Calculated results with some random noise added

According to approximate HSE06, the Al–Nb complex (Al_Sn–Nb_Sn) in rutile O2Sn has a binding energy (positive if they attract) (Fermi level at the valence band's top) of -0.18 eV.
At the approximate HSE06 level, the La–Zr complex (La_Hf–Zr_Hf) in HfO2 (space group Pca2_1) shows a binding energy (positive if they attract) (Fermi level at mid-gap) of -0.03 eV.